Surrogate-model predictions

ScRh3 (100) (Pm-3m) with a VIr3 (111) (Pm-3m) overlayer; ML-estimated r2SCAN+rVV10; ideal work of separation (W_sep): 4.94 J m-2
LiH (100) (Fm-3m) with a Fe (110) (Im-3m) overlayer; ML-estimated r2SCAN+rVV10 (remark: this method failed a lab check: work of separation); ideal work of separation (W_sep): 1.34 J m-2
HoHg (100) (Pm-3m) with a ThP (100) (Fm-3m) overlayer; ML-estimated r2SCAN+rVV10; ideal work of separation (W_sep): 2.02 J m-2
ThN (111) (Fm-3m) with a Nb2GaC (0001) (P63/mmc) overlayer; ML-estimated r2SCAN+rVV10; ideal work of separation (W_sep): 3.59 J m-2
CaCN2 (01-12) (R-3m) with a Pd7Se4 (010) (P21212) overlayer; ML-estimated r2SCAN+rVV10 (remark: this method failed a lab check: work of separation); ideal work of separation (W_sep): 0.89 J m-2
Cmcm ZrSi(010) on Pnma IrGe(011); ML-estimated r2SCAN+rVV10; ideal work of separation (W_sep): 2.67 J m-2
PbTe (100) (Fm-3m) with a MnF2 (100) (P42/mnm) overlayer; ML-estimated r2SCAN+rVV10; ideal work of separation (W_sep): 0.31 J m-2
K (110) (Im-3m) with a CoSi2 (110) (Fm-3m) overlayer; ML-estimated r2SCAN+rVV10; ideal work of separation (W_sep): 1.34 J m-2
Sr3SiO5 (101) (P4/ncc) with a CaMg2N2 (0001) (P-3m1) overlayer; ML-estimated r2SCAN+rVV10; ideal work of separation (W_sep): 1.31 J m-2
P42/mnm IrO2(110) on P-3m1 SrMg2N2(10-11); ML-estimated r2SCAN+rVV10 (remark: this method failed a lab check: work of separation); ideal work of separation (W_sep): 1.81 J m-2
Na (110) (Im-3m) with a NbAs2 (001) (C2/m) overlayer; ML-estimated r2SCAN+rVV10; ideal work of separation (W_sep): 1.77 J m-2
BiVO4 (11-1) (C2/c) with a PdCoO2 (0001) (R-3m) overlayer; ML-estimated r2SCAN+rVV10 (remark: this method failed a lab check: work of separation); ideal work of separation (W_sep): 1.84 J m-2